Machine-learning estimates, not calculations

| formula | functional | work of separation W_sep [J m-2] |
|---|---|---|
| cubic LuRh2(111)/orthorhombic Ag3Sn(100) interface | ML-estimated r²SCAN+rVV10 | 2.9 |